Neural-network predictions for known or invented materials (not calculations):

With ML-r2SCAN, we obtain for ThLa5SO12 (P4/mmm) an effective mass of a hole (m*_h) of 2.84 mₑ.

With ML-r2SCAN+rVV10, we obtain for glassy Ga-In-Sn-O (cation ratio Ga:In:Sn = 42:32:26) (remark: a learned potential made the glass) an E_form of -1.86 eV/atom.